Machine-learning estimates for real and hypothetical materials

compound	symmetry	method	normal-incidence reflectance below the band gap
Ga2 S2 Te2 Zn1	P1	ML-r2SCAN and r2SCAN+rVV10	0.214
C12H24IAgO6	R-3	ML-DFT-HSE06	0.0526
BeIn2SnP4	I-42m	ML-DFT-r2SCAN	0.266
CaMgBi2Sb2O10	P-1	ML-DFT-HSE06	0.120
Hg1 O8 Se2 Tl2	R-3m	ML-DFT-HSE06	0.095
Ca1 O9 Ti4	P4/n	ML-DFT-r2SCAN	0.114
Ge1 Ni1 O2	P1	ML-r2SCAN+U and HSE06	0.158
Ca3SeF4	R-3m	ML-DFT-r2SCAN	0.080
As1 Fe1 P1	P21/c	ML-DFT-HSE06	0.371
Ho3 O11 Pt3 Te1 Tm1	Pm	ML-DFT-HSE06	0.167
Pb2 Se5	P1	ML-r2SCAN+rVV10 and HSE06	0.320
Mg1 N2	P21/c	ML-DFT-r2SCAN	0.116
Al1 In3 Pd2 Te2	P-4m2	ML-DFT-HSE06	0.338
CuCrO4	I41md	ML-DFT-HSE06	0.280
AgIn4AlSe8	P-42m	ML-r2SCAN and r2SCAN+rVV10	0.203
Ba2 N2 O2 W1	Pnma	ML-DFT-HSE06	0.119